Estimates, from a fitted model

The room-temperature ML-estimated ion-clamped dielectric constant in Ca0.1Gd2Cu0.9O4 is 5.2. Note that the room-temperature ML-estimated high-frequency relative permittivity of Eu2Si0.3Ge0.7S4 is 5.0. Pb6B2As6S19Pd possesses an ML-estimated high-frequency dielectric constant of 9.0.